Estimates, from a fitted model

Columns: ML-estimated static dielectric constant; ML-estimated maximum zone-centre phonon frequency [wavenumbers]; ML-estimated room-temperature thermal conductivity [W m⁻¹ K⁻¹]; ML-estimated formation enthalpy [eV per atom]
Sr1.2Cu0.8H3ClO3 = 7.7 3100 2.12 -1.73
Sr5Ta3.3Nb0.7O15 (No. 164) = 34.0 900 1.57 -3.30
Nb3NdSr3O12 = 35.0 850 1.12 -3.28
Ta2SrPb3O9 = 138 830 1.19 -2.41
Ti2MgSr2O7 = 54 760 2.43 -3.37
F3I (No. 14) = 5.1 600 1.15 -1.32
TaZrTbO6 = 26.6 840 2.48 -3.60
InVSn3O7 = 22.1 780 2.05 -1.85
Si0.95S0.05 (No. 227) = 11.8 540 23.1 -0.07
ErTaSiO6 = 17.1 1100 2.97 -3.40
Sr3Ta2ZnS9 = 28.6 440 0.79 -1.62
FeSc2O4 (No. 12) = 14.3 680 5.6 -3.19
BiSmO3 (No. 62) = 33.0 590 1.27 -2.49